Estimated by a model fitted to DFT

Compound & Theory & Remark & Work of separation W$_{sep}$ [J m⁻²] \\
\hline
Ba$_3$SnO(100) [Pm-3m] deposited on YRh$_2$(100) [Fd-3m] & ML-r2SCAN+rVV10 & - & 2.49 \\
Ti$_3$Al(0001) [P6$_3$/mmc] deposited on BaPdS$_2$(110) [Cmcm] & ML-r2SCAN+rVV10 & this method failed a lab check: work of separation & 2.14 \\
Sr$_2$Nb$_5$O$_9$(001) [P4/mmm] deposited on KErS$_2$(0001) [R-3m] & ML-r2SCAN+rVV10 & this method failed a lab check: work of separation & 0.45 \\
PtAl(100) [P2$_1$3] deposited on V$_5$Si$_3$(100) [I4/mcm] & ML-r2SCAN+rVV10 & - & 4.21 \\
BaSe(100) [Fm-3m] deposited on InGaO$_3$(10-12) [P6$_3$/mmc] & ML-r2SCAN+rVV10 & - & 0.74 \\
PtTe(0001) [R-3m] deposited on Bi$_2$Te$_3$(0001) [R-3m] & ML-r2SCAN+rVV10 & this method failed a lab check: work of separation & 0.33 \\
TaSi$_2$(10-10) [P6$_4$22] deposited on Ho$_2$O$_2$Se(0001) [P-3m1] & ML-r2SCAN+rVV10 & this method failed a lab check: work of separation & 1.71 \\
P-3m1 TiTe2(0001) on Fm-3m RbCl(100) & ML-r2SCAN+rVV10 & this method failed a lab check: work of separation & 0.2 \\
LaInO$_3$(100)/Zr(0001) interface & ML-r2SCAN+rVV10 & this method failed a lab check: a work of adhesion's change between two substrates & 3.48 \\
Ti$_5$Al$_2$C$_3$(0001) [R-3m] deposited on BiAlO$_3$(11-20) [R3c] & ML-r2SCAN+rVV10 & this method failed a lab check: work of separation & 4.35 \\
Li(111) [Im-3m] deposited on Cu(111) [Fm-3m] & ML-r2SCAN+rVV10 & - & 1.96 \\
Fe(110) [Im-3m] deposited on TiW(100) [Fd-3m] [bcc (100)] & ML-r2SCAN+rVV10 & - & 4.57 \\